Estimates, from a fitted model

For each compound: ML-estimated shear wave velocity [km/sec]; ML-estimated total thermal conductivity [W/(m K)]; ML-estimated shear modulus G [gigapascals]; ML-estimated ΔH_f [eV per atom]; ML-estimated highest phonon frequency [meV]
Cu2Al0.17Ge0.83Se3 | 2.11 1.5 23.6 -0.35 44.1
FePtCl | 1.64 5.0 21.7 -0.58 38.1
K₂MnP₂O₆ | 2.81 1.9 25.0 -2.49 134
K₀.₉₄Rb₀.₀₆Cl | 2.13 3.9 9.1 -2.27 19.5
AlGeSe3 | 2.02 2.1 19.5 -0.69 52.1
Tl₀.₉₆Cu₀.₀₄Cl | 1.13 0.44 8.0 -1.03 11.8
LuNi₀.₉₅Co₀.₀₅Sb | 2.58 3.6 62 -0.90 25.1
K₂SrEu₂Co₁₀As₁₀ | 2.37 8 37.2 -0.57 36.8